Surrogate-model predictions

{"formula": "film of YAg(111) (Pm3̄m) on YSi(010) (Cmcm)", "xc": "estimated r²SCAN+rVV10", "work of separation [J m⁻²]": 2.01}